Rough figures, taken from calculations and perturbed at random

compound  symmetry  case  theory  remark  result
zinc-blende BAs  -  C_As substitutional defect paired with a single B vacancy at nearest-neighbour distance  approximate HSE06  -  0/-1 level, VBM-referenced 0.43 eV
cubic diamond (C)  -  Ge on C's site next to a vacancy of C  approximate HSE06  -  thermodynamic -1/-2 level above the valence band 2.54 eV
hexagonal La2O3  -  interstitial O and the Hf_La substitutional defect side by side  approximate HSE06  -  +2/+1 level, VBM-referenced 0.51 eV
silicon  -  nearest-neighbor pair of Ga in place of one Si atom and an Au_Si substitution  approximate HSE06  -  ε(+1/0) referenced to the valence band edge 0.08 eV
HfO2  Pca21  N at an O site  approximate HSE06  -  transition level above valence band (+3/+2) 1.56 eV
hafnon, HfSiO4  -  F_O-La_Hf complex  approximate HSE06  -  +1/0 charge-state transition energy above the VBM 0.87 eV
wurtzite AlN  -  Mg_Al substitution paired with a Sc atom occupying an Al site  approximate HSE06  -  ε(0/-1) − E_V 1.07 eV
cuprite Cu2O  -  Zn_Cu-H_i pair  approximate HSE06  -  transition level above valence band (+1/0) 0.47 eV
bixbyite Sc2O3  -  Zr on Sc's site  approximate HSE06  -  ε(+1/-1) above the valence band maximum 5.14 eV
h-BN  P63/mmc  Be on B's site next to a vacancy of B  approximate HSE06  Be_B–v_B can rearrange into a lower defect  ε(-1/-2) referenced to the valence band edge 2.83 eV
wurtzite GaN  -  Be on Ga's site next to a vacancy of Ga  approximate HSE06  Be_Ga–v_Ga(0) can rearrange into a lower defect; Be_Ga–v_Ga can rearrange into a lower defect  transition level above valence band (0/-1) 0.91 eV
4H-SiC  -  complex of fluorine substituting for carbon and nitrogen replacing a carbon atom  approximate HSE06  F_C–N_C(+4) may not be converged  transition level above valence band (+4/+2) 1.12 eV